Crystal  Symmetry  Method  Remark  Result
Mg0.125Cd0.125Zn0.75O/AlN heterostructure (substrate: GaN(0001))  -  ML-HSE06 with spin–orbit coupling  this method failed a lab check  conduction-band offset (AlN minus Mg0.125Cd0.125Zn0.75O) 1.7 eV
YAs–ZnO(000-1) interface  -  ML-DFT-r2SCAN  -  interfacial energy per unit area (γ_int) -1.8 J/m²
tetragonal FeNi9Mn2  P4/mmm  ML-DFT-r2SCAN  -  Drude plasma frequency 5.4 eV
triclinic V4O5F7  P1  ML-DD-r2SCANH with spin-orbit coupling  -  estimated electronic band gap 3.0 eV